Approximate values from a learned model for possibly hypothetical materials (not calculations).

Ga₂N₄W [Cccm]; ML-r²SCAN; bulk modulus B 148 GPa